ML estimates for possibly hypothetical materials

When Y3MoN5 (Pbcn) is calculated with ML-r2SCAN meta-GGA, the Tr(κL)/3 of the isotopically pure material at 300 K (BTE, r2SCAN functional) is 5 W/(m·K). When the gallium zirconium niobium oxide GaZrNbO6 (I-4, no. 82) (at a temperature of 300 K) is calculated with ML-r2SCAN meta-GGA, the lattice thermal conductivity without isotope scattering is 4 W/(m·K). When the calcium palladium oxide Ca4PdO6 (R-3c, no. 167) is calculated with ML-r2SCAN meta-GGA, the Tr(κL)/3 of the isotopically pure material at 300 K (BTE, r2SCAN functional) is 4 W/(m·K). We ran ML-r2SCAN meta-GGA on the lanthanum hafnium oxide La2HfO5 (P21/c, no. 14) (at a temperature of 300 K) and found that its lattice thermal conductivity without isotope scattering is 2.4 W/(m·K). When nickel orthotellurate (Ni3TeO6) (R-3, no. 148) (at a temperature of 300 K) is calculated with ML-r2SCAN+U, the lattice thermal conductivity without isotope scattering is 9 W/(m·K). We ran ML-r2SCAN meta-GGA on Ca3Ge2O7 (Cmc21, no. 36) and found that its Tr(κL)/3 of the isotopically pure material at 300 K (BTE, r2SCAN functional) is 5 W/(m·K). We ran ML-r2SCAN meta-GGA on RhSiAsP (P21) and found that its Tr(κL)/3 of the isotopically pure material at 300 K (BTE, r2SCAN functional) is 22 W/(m·K). We ran ML-r2SCAN meta-GGA on the tin vanadium oxide Sn2V2O7 (C2/m, no. 12) (at a temperature of 300 K) and found that its lattice thermal conductivity without isotope scattering is 4 W/(m·K). When the gold scandium hafnium oxide AuScHfO5 (P1, no. 1) (at a temperature of 300 K) is calculated with ML-r2SCAN meta-GGA, the lattice thermal conductivity without isotope scattering is 7 W/(m·K). When the gold aluminum tin selenide AuAlSnSe4 (I-4, no. 82) (temperature: 300) is calculated with ML-r2SCAN+rVV10, the Tr(κL)/3 of the isotopically pure material at 300 K (BTE, r2SCAN functional) is 0.7 W/(m·K). We ran ML-r2SCAN meta-GGA on the sodium lithium oxide Na2LiO3 (Pna21, no. 33) (at a temperature of 300 K) and found that its lattice thermal conductivity without isotope scattering is 2.5 W/(m·K). We ran ML-r2SCAN meta-GGA on the indium strontium gallium sulfide In3SrGaS7 (P63, no. 173) (at a temperature of 300 K) and found that its lattice thermal conductivity without isotope scattering is 0.9 W/(m·K).